Machine-learning estimates, not calculations

When Zn (0001) on a δ-MoN-type MoN (0001) substrate is calculated with ML-estimated r2SCAN+rVV10 (remark: this method has passed no lab check, and failed one on pairs that react), the interface separation energy is 2 J m⁻².